Estimated by a model fitted to DFT

{"formula": "R32 Ni3Se2(01-12) on I-42m Cu2HgSiTe4(001)", "xc": "surrogate r2SCAN+rVV10", "remark": "this method failed a lab check: work of separation", "work of separation [J/m²]": 0.4}
{"formula": "cubic MgAg(110) on hexagonal TaGe2(10-11)", "xc": "surrogate r2SCAN+rVV10", "work of separation [J/m²]": 2.1}
{"formula": "CuAu(101) deposited on B-type pentoxide-structured Nb2O5(100)", "xc": "surrogate r2SCAN+rVV10", "remark": "this method failed a lab check: a work of adhesion's change between two substrates", "work of separation [J/m²]": 0.9}
{"formula": "trigonal Co2AlSi2(01-11) on monoclinic Nb2O5(100)", "xc": "surrogate r2SCAN+rVV10", "remark": "this method failed a lab check: work of separation", "work of separation [J/m²]": 1.3}
{"formula": "monoclinic MoO2(100) on hexagonal BaNiO3(10-10)", "xc": "surrogate r2SCAN+rVV10", "remark": "this method failed a lab check: work of separation", "work of separation [J/m²]": 1.2}
{"formula": "monoclinic Ta6S(001) on cubic Au(110)", "xc": "surrogate r2SCAN+rVV10", "work of separation [J/m²]": 4.5}
{"formula": "cubic LaRu2(100) on cubic CsPbBr3(100)", "xc": "surrogate r2SCAN+rVV10", "remark": "this method failed a lab check: work of separation", "work of separation [J/m²]": 1.3}
{"formula": "hexagonal Ho(0001) on hexagonal Os(0001)", "xc": "surrogate r2SCAN+rVV10", "work of separation [J/m²]": 4.3}
{"formula": "Pnma FeB(001) on I41/amd Sn(100)", "xc": "surrogate r2SCAN+rVV10", "work of separation [J/m²]": 2}
{"formula": "cubic NaCl(100) on cubic LiAlSi(100)", "xc": "surrogate r2SCAN+rVV10", "work of separation [J/m²]": 0.4}
{"formula": "Bi(0001) on Al2O3(11−20) (corundum structure)", "xc": "surrogate r2SCAN+rVV10", "remark": "this method failed a lab check: a work of adhesion's change between two substrates", "work of separation [J/m²]": 0.4}
{"formula": "tetragonal Dy2O2Te(103) on cubic CsPbBr3(110)", "xc": "surrogate r2SCAN+rVV10", "work of separation [J/m²]": 0.5}
{"formula": "Pm-3m ZrRu(111) on Pnma Sb2Se3(100)", "xc": "surrogate r2SCAN+rVV10", "remark": "this method failed a lab check: work of separation", "work of separation [J/m²]": 2.8}
{"formula": "monoclinic HfS3(001) on orthorhombic ZnSiN2(010)", "xc": "surrogate r2SCAN+rVV10", "work of separation [J/m²]": 0.4}
{"formula": "I4/mmm MoSi2(101) on Imma BaPbO3(100)", "xc": "surrogate r2SCAN+rVV10", "remark": "this method failed a lab check: work of separation", "work of separation [J/m²]": 3.7}
{"formula": "cubic TiN(100) on orthorhombic Sr3Sn2O7(100)", "xc": "surrogate r2SCAN+rVV10", "remark": "this method failed a lab check: work of separation", "work of separation [J/m²]": 1.1}
{"formula": "tetragonal FeGa3(101) on cubic CdSe(110)", "xc": "surrogate r2SCAN+rVV10", "work of separation [J/m²]": 1.5}
{"formula": "Pm-3m MgAu(110) on Ibam Ba2ZnAs2(010)", "xc": "surrogate r2SCAN+rVV10", "remark": "this method failed a lab check: work of separation", "work of separation [J/m²]": 0.8}
{"formula": "F-43m AlAs(100) on I-4 Cu2ZnSnSe4(100)", "xc": "surrogate r2SCAN+rVV10", "work of separation [J/m²]": 2.2}
{"formula": "hexagonal Ti2GaN(0001) on hexagonal Pt2B(10-10)", "xc": "surrogate r2SCAN+rVV10", "work of separation [J/m²]": 5.6}
{"formula": "cubic Mo(110) on trigonal SnS2(0001)", "xc": "surrogate r2SCAN+rVV10", "remark": "this method failed a lab check: work of separation", "work of separation [J/m²]": 3}
{"formula": "hexagonal YSi2(10-11) on tetragonal TiAl(101)", "xc": "surrogate r2SCAN+rVV10", "work of separation [J/m²]": 2.5}
{"formula": "P63/mmc MnSb(10-11) on R-3m RbHoO2(0001)", "xc": "surrogate r2SCAN+rVV10", "remark": "this method failed a lab check: work of separation", "work of separation [J/m²]": 0.5}
{"formula": "Rh(001) on MgSiN2(100) (β-NaFeO2 structure)", "xc": "surrogate r2SCAN+rVV10", "remark": "this method failed its lab check", "work of separation [J/m²]": 2.9}
{"formula": "orthorhombic CuSe2(101) on trigonal SnS2(0001)", "xc": "surrogate r2SCAN+rVV10", "remark": "this method failed a lab check: work of separation", "work of separation [J/m²]": 0.2}
{"formula": "I4/mcm V5Si3(110) on P4/mmm CoPt(101)", "xc": "surrogate r2SCAN+rVV10", "work of separation [J/m²]": 4.8}
{"formula": "tetragonal CoPt(100) on cubic ZrB12(100)", "xc": "surrogate r2SCAN+rVV10", "work of separation [J/m²]": 4.5}
{"formula": "cubic Cu(111) on orthorhombic ZrSi(111)", "xc": "surrogate r2SCAN+rVV10", "work of separation [J/m²]": 2.9}
{"formula": "orthorhombic BaB2Se6(001) on tetragonal MgGeP2(110)", "xc": "surrogate r2SCAN+rVV10", "work of separation [J/m²]": 0.3}
{"formula": "P63/mmc Ti2AlC(0001) on I-42d ZnCN2(110)", "xc": "surrogate r2SCAN+rVV10", "remark": "this method failed a lab check: work of separation", "work of separation [J/m²]": 2.4}
{"formula": "hexagonal Tc(10-10) on cubic La(110)", "xc": "surrogate r2SCAN+rVV10", "work of separation [J/m²]": 3.3}
{"formula": "tetragonal Mo5Si3(101) on hexagonal LiPd(10-11)", "xc": "surrogate r2SCAN+rVV10", "work of separation [J/m²]": 2.8}